* CuSc₂Cd in P6̄2m, hexagonal: ML-r2SCAN predicted band gap 0.00 eV
* Y6RuSi2 in P-62m: ML-r2SCAN+rVV10 formation energy from the elements -0.53 eV/atom
* La₃HgAlS₇ in P6₃, hexagonal, lanthanum on the mercury site: ML-HSE06 (remark: further charges may be stable) donor level (0/+) above Ev 2.48 eV
* ErFe8Al4 in I4/mmm: ML-r2SCAN plasma frequency ωp 3.72 eV
* Hf₂TiPt₉ in P4/mmm, tetragonal: ML-r2SCAN plasma frequency ωp 1.91 eV
* junction between β-Al₀.₂₅Y₀.₅Sc₁.₂₅O₃ and β-AlGaO₃ (substrate: β-Al₁.₂₅In₀.₂₅Ga₀.₅O₃(2̄01)): an ML model of a dielectric-dependent hybrid+SOC (remark: this method failed a lab check) conduction band step from β-Al₀.₂₅Y₀.₅Sc₁.₂₅O₃ to β-AlGaO₃ -0.71 eV
* Ba₂AgGa₂ in C2/m, monoclinic, (101) face: ML-BEEF-vdW, on RPBE's structures BEEF-vdW hydrogen adsorption energy E_ads -0.36 eV
* HfZrC in Pmn21: ML-r2SCAN plasma frequency ωp 3.53 eV
* In₂₄GaAl₇N₃₂ in P1, triclinic: ML-r2SCAN effective mass of holes 1.76 mₑ
* Ni₅Te₄Pt in R3̄, rhombohedral, neutral missing nickel atom, under nickel-rich conditions: ML-r2SCAN formation energy E_f 0.07 eV
* NbTc₃O₈ in P1, triclinic: ML-r2SCAN+rVV10 predicted band gap 0.38 eV
* Ba₃CaCl₄F₄ in P4mm, tetragonal: ML-r2SCAN effective mass of electrons 0.63 mₑ
* lead manganese tungstate (Pb₂MnWO₆) in Fm3̄m, cubic: ML-HSE06 high-frequency dielectric constant 5.89
* Pr₂O₃ (110) (Ia3̄) deposited on Nb₂O₅ (001) (C2/c): ML-r2SCAN+rVV10 (remark: this method failed a lab check) ideal work of separation 1.59 J/m^2
* SrLa2Sn9 in P4/mmm: ML-r2SCAN incompressibility 54 GPa
* Cu₂TiIn in P4mm, tetragonal: ML-r2SCAN predicted band gap 0.00 eV